Machine-learning estimates, not calculations

| Compound | Symmetry | System | Method | Remark | Result |
|---|---|---|---|---|---|
| monoclinic ZrO2 | P21/c | nearest-neighbor pair of Mg replacing a Zr atom and a K_Zr substitution | ML-predicted HSE06 | shallow levels aren't counted | -1/-3 ionization level above the VBM 1.68 eV |
| Cu2O | Pn-3m | Pt migration by the interstitial mechanism, cuprite, charge 0 | surrogate r2SCAN | - | migration barrier 0.94 eV |
| 2H-MoS2 | P63/mmc | one Lu atom in place of a host Mo atom and the S vacancy side by side | ML-estimated HSE06 | - | binding energy evaluated at mid-gap 0.28 eV |
| HfZrO4 | Pc | substitutional Ge on the Zr sublattice paired with La at a Hf site, an ordered alloy | surrogate HSE06 | - | binding energy associated with Ge_Zr(-2) + La_Hf(-1) → Ge_Zr–La_Hf(-3) -0.02 eV |